Estimates for ideal, clean interfaces

Fm-3m HoTe(100) on Fm-3m HfC(100) by ML-predicted r²SCAN+rVV10 → work of separation 1.1 J/m²
YOF(0001) (rhombohedral oxyfluoride structure) with a CuZn(110) overlayer by ML-predicted r²SCAN+rVV10 (remark: this method failed a lab check: a work of adhesion's change between two substrates) → work of separation 0.4 J/m²